Learned estimates of DFT results for materials that may not exist (not simulated directly).

ML-r2SCAN meta-GGA run on Ni4Ga3Sc (R3) finished: formation enthalpy = -0.49 eV/atom
ML-r2SCAN meta-GGA run on La3Sc3Ti6Ga10Au3 (P4/nmm) finished: ωp = 1.85 eV
ML-HSE06 hybrid DFT run on Al3Sn2F17 (C2/m) finished: estimated E_gap = 6.79 eV
ML-r²SCAN+rVV10 run on RhB12S11O54 (P1) finished: average electron effective mass = 26.8 m₀
ML-r2SCAN meta-GGA run on Sc7O3N4 (R3), (0001) slab finished: vacuum work function = 4.26 eV
ML-r2SCAN meta-GGA run on BaAlO2Br (Cmcm), (010) slab, from the bulk band edges finished: IP = 6.76 eV
ML-r2SCAN meta-GGA run on Sr7Al8Zn14Cr2 (P4/mmm) finished: ωp = 3.08 eV
ML-r²SCAN+rVV10 run on amorphous Ti71Nb23Si6 oxide (remark: a learned potential made the glass) finished: Young's modulus E = 105 GPa
ML-r2SCAN meta-GGA run on NaInHfO4 (Pmc21) finished: r2SCAN high-frequency relative permittivity = 3.82
ML-r2SCAN meta-GGA run on Ir2ZrIn (I4/mmm) finished: formation enthalpy = -0.74 eV/atom
ML-r2SCAN meta-GGA run on V2MnAl (Immm), (101) slab finished: vacuum work function = 3.92 eV
ML-r2SCAN meta-GGA run on Ni7Sn (Fm-3m) finished: formation enthalpy = 0.00 eV/atom
ML-r2SCAN meta-GGA run on Sc2Ta2CuAu (P4/mmm), (001) slab finished: vacuum work function = 4.24 eV
ML-r²SCAN+rVV10 run on film of Cu(001) on Ga2O3(11−20) (corundum type) (remark: this method failed a lab check) finished: work of separation (WoS) = 1.41 J/m²
ML-r²SCAN with HSE06 band edges run on Na2PtTeO6 (P-31c), Pt-site vacancy (VPt), growth conditions giving the lowest defect formation energy (remark: further charges may be stable) finished: energy of defect formation with the Fermi level at the gap centre = 5.05 eV
ML-r²SCAN+rVV10 run on monolayer GeS on Bi(01-12) finished: rigid work of separation = 0.41 J/m²
an ML model of the study of adsorption in HSE06 (starting from r²SCAN's structures) run on AcPdAsN (P4/nmm), (103) slab finished: HSE06 adsorption energy of CO = -1.03 eV
ML-r2SCAN meta-GGA run on SiMgScOx glass (Si:Mg:Sc = 45:43:12) (remark: a learned potential made the glass) finished: ΔE_form = -3.02 eV/atom
ML-r²SCAN+rVV10 run on bilayer TaRuTe4 (remark: this method failed a lab check) finished: interlayer separation energy = 0.365 J/m²
ML-r²SCAN+rVV10 with HSE06 band edges run on CaF2(110)/AlGa3N4(010) [wurtzite (11-20)] junction finished: band offset VBM(film) − VBM(substrate) = -4.21 eV
ML-r²SCAN+rVV10 run on Ba3SeS2 (Immm), (001) slab, from the bulk band edges finished: IP = 4.55 eV
ML-r2SCAN meta-GGA run on non-crystalline Cu–Zr–Au–Si (44 at.% Cu, 37 at.% Zr, 8 at.% Au and 11 at.% Si) (remark: a learned potential made the glass) finished: per-atom formation energy = -0.26 eV/atom
ML-r²SCAN+rVV10 with HSE06 band edges run on AlSb(110)/Si3Ge(112) [diamond structure (110)] junction finished: band offset VBM(film) − VBM(substrate) = -0.33 eV
ML-r2SCAN meta-GGA run on a-ZrO2 with a PdOs metal gate (remark: a learned potential made the glass) finished: unrelaxed work of adhesion = 1.31 J/m²